Approximate values from a learned model for real and hypothetical materials (not first-principles results)

Calculations on AuSn on AlN(10-10) with ML-r2SCAN with HSE06 band edges (remark: this method failed a lab check) yield an n-type barrier height of 2.72 eV.
With ML-r²SCAN, we obtain for the neutral Cr vacancy in Ti3CrIr2 (Cmmm) (Cr-rich) an E_form of 1.75 eV.
With ML-r²SCAN, we obtain for the neutral Ba vacancy in BaLa2Ge2 (I4/mmm) (Ba-rich) an E_form of 2.18 eV.
With ML-r²SCAN, we obtain for a (001)-oriented C8H16N2O2 surface (P21/c) a valence band maximum below the vacuum level of 5.18 eV.